Estimates from a network trained on simulations for known or invented materials.

crystal  space group  functional  room-temperature resistivity [μΩ-cm]
Ti3Be4C5  R-3m  ML-DFT (r2SCAN)  14.0